Estimated by a model fitted to DFT

Task: estimate the estimated HSE06 result for the S-on-O substitution directly beside an extra Be atom between lattice sites in MgO [Fm-3m].
Answer: binding energy of the pair in charge state +2 0.27 eV

Task: estimate the estimated HSE06 result for the Mg_Mo-V_S pair in 2H-MoS2 [P63/mmc].
Answer: binding energy of the -1 complex 1.24 eV

Q: What does surrogate HSE give for a defect pair of a hydrogen interstitial defect and a vanadium interstitial defect in baddeleyite (ZrO2)?
A: The binding energy (positive if they attract) (between neutral defects) is 2.06 eV.

Q: What does ML-estimated HSE06 give for Fe occupying one Ga site with a single Ga interstitial as its nearest neighbour in wurtzite GaN [P63mc]?
A: The binding energy (positive if they attract) (Fe_Ga(0) + Ga_i(+2) → Fe_Ga–Ga_i(+2)) is 2.41 eV.

Q: What does ML-predicted HSE06 give for I on C's site next to S on C's site in diamond?
A: The charge-conserving binding energy for I_C(-1) + S_C(-1) → I_C–S_C(-2) is 3.27 eV.

Q: What does ML-predicted HSE06 give for F substituting for C paired with Mn replacing a C atom in 3C-SiC?
A: The neutral-state association energy is 1.35 eV.

Task: estimate the estimated HSE06 result for the nearest-neighbour pair of the Cu_i defect and substitutional Be on the La site in A-type La2O3.
Answer: pair binding energy at total charge -2 1.09 eV

Q: What does ML-HSE06 give for the zirconium vacancy beside a tungsten atom occupying a zirconium site in Hf0.5Zr0.5O2 in hafnia's polar orthorhombic form, with Hf and Zr in alternate (001) planes?
A: The binding energy (positive if they attract) (W_Zr(-3) + v_Zr(-4) → W_Zr–v_Zr(-7)) is -1.22 eV.

Task: estimate the ML-estimated HSE06 result for the nearest-neighbour pair of substitutional In on the Al site and an interstitial Na atom in α-Al2O3.
Answer: energy released by the reaction In_Al(0) + Na_i(-1) → In_Al–Na_i(-1) 1.75 eV

Task: estimate the surrogate HSE06 result for one Cl atom in place of a host O atom directly beside Cu substituting for Ti in rutile TiO2 [P42/mnm].
Answer: energy released by the reaction Cl_O(+1) + Cu_Ti(-1) → Cl_O–Cu_Ti(0) 0.77 eV

Q: What does ML-predicted HSE06 give for silver at a silicon site beside silver replacing a silicon atom in diamond cubic Si [Fd-3m]?
A: The defect-pair binding energy for Ag_Si(0) + Ag_Si(+1) → Ag_Si–Ag_Si(+1) is 1.63 eV.

Task: estimate the ML-predicted HSE06 result for a single S atom replacing As next to interstitial F in zinc-blende GaAs [F-43m].
Answer: binding energy, neutral complex from neutral partners 1.79 eV

Task: estimate the ML-predicted HSE06 result for an extra H atom between lattice sites adjacent to the Be interstitial in Si2N2O [Cmc21].
Answer: pair binding energy at total charge -1 0.73 eV

Q: What does ML-predicted HSE06 give for the nearest-neighbour pair of F at a site normally held by O and Ba on the Si sublattice in α-quartz SiO2?
A: The binding energy associated with Ba_Si(0) + F_O(+1) → Ba_Si–F_O(+1) is 2.62 eV.

Q: What does estimated HSE06 give for Cd on Hf's site next to W on Hf's site in polar orthorhombic HfO2?
A: The equilibrium binding energy at the conduction band's bottom is -1.2 eV.

Q: What does ML-estimated HSE06 give for the 1NN complex of a single Lu atom replacing In with a single Se atom replacing As in CuAu-type InGaAs2 (an ordered alloy)?
A: The association energy for Lu_In(0) + Se_As(+1) → Lu_In–Se_As(+1) is 0.1 eV.

Q: What does ML-HSE06 give for the nearest-neighbour configuration of the C interstitial and substitutional F on the N site in cubic BN?
A: The charge-neutral pair binding energy is 5.05 eV.

Q: What does estimated HSE06 give for Na on W's site next to interstitial H in tungstenite (WS2) [P63/mmc]?
A: The binding energy for Na_W(-2) + H_i(+1) → Na_W–H_i(-1) is 1.87 eV.

Q: What does ML-HSE06 give for Y on Ga's site next to interstitial O in InGaZnO4 [P2/m] (an ordered alloy)?
A: The pair binding energy (Y_Ga(0) + O_i(0) → Y_Ga–O_i(0)) is 0.29 eV.

Task: estimate the ML-estimated HSE06 result for K substituting for Ga next to an extra, interstitial Fe atom in β-Ga2O3.
Answer: E_B (neutral) 5.07 eV

Task: estimate the ML-predicted HSE06 result for a complex of Cl at a N site and In in place of one Al atom in wurtzite AlN.
Answer: binding energy when E_F lies at the valence band's top 0.02 eV

Task: estimate the surrogate HSE06 result for C on O's site next to Si on Ce's site in ceria (CeO2) [Fm-3m].
Answer: binding energy (positive if they attract) (C_O(+2) + Si_Ce(0) → C_O–Si_Ce(+2)) 2.39 eV

Task: estimate the estimated HSE06 result for one Se atom in place of a host P atom with Zr substituting for In as its nearest neighbour in zinc-blende InP [F-43m].
Answer: pair binding energy at total charge +2 -0.43 eV

Task: estimate the ML-predicted HSE06 result for a nearest-neighbor pair of Zn substituting for Ge and substitutional Y on the Ge sublattice in α-quartz GeO2 [P3121].
Answer: binding energy (positive if they attract) (Fermi level at the host's own trapped hole's level) 0.84 eV